| compound | symmetry | system | theory | remark | result |
|---|---|---|---|---|---|
| Cs2Ba9Cu6Te6 | I41md, tetragonal | - | ML-DFT (r2SCAN) | - | shear modulus of elasticity 12.8 GPa |
| Au3Hf/SiO2 interface | - | - | ML-DFT (r2SCAN) | a learned potential made the glass; this method failed a lab check | eWF 4.32 eV |
| Mn3P2 | C2/m | P and Mn on each other's sites, charge: 0 | ML-r²SCAN+rVV10 | - | total energy change on exchanging the positions of two nearby atoms 3.53 eV |
| WC/BeTe(110) | - | - | ML-DFT (r2SCAN) | - | interfacial energy 2.77 J/m2 |